Surrogate-model predictions

formula  theory  remark  work of separation [J/m²]
P63/mmc Ti(0001) on Fm-3m ScB12(111)  estimated r2SCAN+rVV10  -  8.61
Na(110) on Ti-ended Ti5Si3(0001) (Mn5Si3 structure)  estimated r2SCAN+rVV10  this method has passed no lab check, and failed one on pairs that react  1.09
Fm-3m SnTe(111) on P63mc CdSe(0001)A  estimated r2SCAN+rVV10  -  0.51
film of cubic MgAg(100) on orthorhombic Ba₂ZnAs₂(010)  estimated r2SCAN+rVV10  this method failed a lab check: work of separation  0.92
film of hexagonal zinc(101̄0) on orthorhombic zirconium digermanide (010)  estimated r2SCAN+rVV10  -  1.9
P21/m Ta2Se3(10-1) on I4/mmm Mn2Au(001)  estimated r2SCAN+rVV10  -  1.57
film of orthorhombic LiC(011) on rhombohedral barium hexafluorostannate (101̄0)  estimated r2SCAN+rVV10  -  0.44
film of perovskite NdRhO₃(100) on tetragonal Ga₂AsP(112) [zincblende (110)]  estimated r2SCAN+rVV10  -  1.84
film of nickel(001) on Ti-terminated Ti₂AlC(0001)  estimated r2SCAN+rVV10  this method has passed no lab check, and failed one on pairs that react  5.3
film of β′-NbRu(101) on α2-Ti₃Al(0001)  estimated r2SCAN+rVV10  -  4.56
film of cubic cadmium sulfide (110) on orthorhombic lanthanum scandate (100)  estimated r2SCAN+rVV10  -  1.14
film of tetragonal Ir₃Si(110) on rock-salt indium monotelluride (111)  estimated r2SCAN+rVV10  -  2.51
film of bcc molybdenum(110) on tetragonal tin dioxide (110)  estimated r2SCAN+rVV10  this method failed a lab check: work of separation  2.57
film of rhodium(111) on VSi-terminated trivanadium silicide (001)  estimated r2SCAN+rVV10  this method has passed no lab check, and failed one on pairs that react  5.79
I4/mcm Co2B(110) on Pnma PtSi(101)  estimated r2SCAN+rVV10  -  4.03
film of cubic praseodymium hexaboride (111) on tetragonal TaMoN(001)  estimated r2SCAN+rVV10  -  1.45
film of tetragonal zirconium silicon selenide (001) on orthorhombic silver copper sulfide (110)  estimated r2SCAN+rVV10  this method failed a lab check: work of separation  0.53
I41/amd Zr9S2(001) on I4/mmm MoSi2(001)  estimated r2SCAN+rVV10  -  4.12
film of hexagonal aluminum diboride (0001) on rocksaline MgMoN₂(0001)  estimated r2SCAN+rVV10  this method failed a lab check: work of separation  2.58
Fm-3m LaH2(110) on Fm-3m Mg2Sn(110)  estimated r2SCAN+rVV10  this method failed a lab check: work of separation  1.22
film of cubic cesium bromide (110) on orthorhombic Na₃AgO₂(110)  estimated r2SCAN+rVV10  -  0.58
film of iridium(001) on Nb-terminated Nb₂AlC(0001)  estimated r2SCAN+rVV10  this method has passed no lab check, and failed one on pairs that react  7.04
film of Heusler Co₂FeSi(110) on cubic strontium fluoride (110)  estimated r2SCAN+rVV10  this method failed a lab check: work of separation  0.98
film of monoclinic zinc metasilicate (100) on ilmenite-type calcium stannate (0001)  estimated r2SCAN+rVV10  -  1.72
film of trigonal praseodymium(III) oxide (011̄1) on rhombohedral TlErS₂(0001)  estimated r2SCAN+rVV10  -  0.6
film of cubic cobalt disilicide (110) on hexagonal technetium(101̄1)  estimated r2SCAN+rVV10  -  4.74
Fm-3m HfC(100) on Pm-3m YMg(100)  estimated r2SCAN+rVV10  -  2.17
P63/mmc Nb2AlC(0001) on Fm-3m Cu(100)  estimated r2SCAN+rVV10  -  4.34
Pm-3m YbPd(110) on I4/mmm In(001)  estimated r2SCAN+rVV10  -  1.93
film of CrB-type tantalum monoboride (010) on tetragonal pentatungsten trisilicide (101)  estimated r2SCAN+rVV10  -  5.89
film of rhombohedral GST124(0001) on tetragonal barium peroxide (001)  estimated r2SCAN+rVV10  -  0.31
film of cubic V₃Sb(111) on hexagonal Zr₃Al₃C₅(0001)  estimated r2SCAN+rVV10  -  3.39